Estimated by a model fitted to DFT

film of R-3m Cs2O(10-14) on P-62m SrP(10-10) by ML-predicted r2SCAN+rVV10 -> work per unit area to separate the interface into two free surfaces 1.18 J/m^2